# Approximate values from a learned model for materials that may not exist (not calculations)

When rhombohedral B6CrO18ScSr6 [No. 148] is calculated with ML-r²SCAN+U, the shear-wave speed cs is 3.55 km/s.
We ran ML-r²SCAN+rVV10 on monoclinic Ba3Bi4Zr2 [No. 12] and found that its shear-wave speed cs is 1.51 km/s.
We ran ML-r2SCAN on tetragonal In8MgMn3Rh16Sn12 [No. 115] and found that its shear-wave speed cs is 2.34 km/s.
When orthorhombic B4Ir3Mg [No. 63] is calculated with ML-r2SCAN, the shear-wave speed cs is 2.88 km/s.